MnNiO$_6$Pr$_2$ (space group P6$_3$mc) by ML-r2SCAN (remark: 4f moments left out) → net spin moment 0.43 μB/atom
GeMg$_2$Sb$_2$ (space group C2/m) by ML-r²SCAN+rVV10 → reflectivity for light of wavelength 550 nm 54 %
Ta2V3Cr6Te9O45 (space group Cc) by ML-r²SCAN+U → E(next same-spin CB) − E(lowest CB) 0.1 eV
Ni$_2$V$_5$ (space group C2/m) by ML-PBEsol → unsigned degree of spin polarisation at E$_F$ 2 %
AlB$_4$V (space group Immm) by ML-r2SCAN → real permittivity ε′ at 633 nm 3
ScSi$_8$Y$_9$ (space group P2$_1$) by ML-r2SCAN → electronic DOS g(E$_F$) 0.57 per eV per atom
MoO$_5$V$_2$ (space group C2/c) by ML-HSE06 → J$_s$ 0.04 T
FeMnRh (space group P3m1) by ML-r2SCAN (remark: probably metallic, and in good metals electrons carry most of the heat) → κ$_{min}$ 1.1 W/mK
Au$_2$O$_4$Zn (space group P-43m) by ML-B3LYP, of the electrons alone, at long wavelengths → refr. index 2.4
CoGe$_2$O$_2$RhTi$_2$ (space group P-4m2) by ML-r2SCAN → mass per unit volume 7.0 g/cc
In$_9$S$_2$Sr$_3$ (space group Immm) by ML-r2SCAN → reflectivity for light of wavelength 550 nm 56 %
SrMn2Zn2PbF12 (space group C2/c) by ML-r²SCAN+U and HSE06 → maximum IR mode intensity 627 km/mol
C$_{13}$H$_{10}$Ag$_3$As$_2$NO$_5$ (space group P-1) by ML-HSE06 → predicted band-gap energy (incl. SOC) 3.4 eV
MnO$_{12}$SrTiV$_3$ (space group Cc) by ML-HSE06 → optical birefringence 0.08
In$_5$Li$_2$Mg$_9$Te$_{19}$V$_3$ (space group P321) by ML-r²SCAN+rVV10 and r²SCAN → stiffness coefficient c$_{13}$ 26 GPa
Cl$_4$F$_2$Li$_2$Os (space group C2/m) by ML-r²SCAN+rVV10 → E(next same-spin CB) − E(lowest CB) 0.0 eV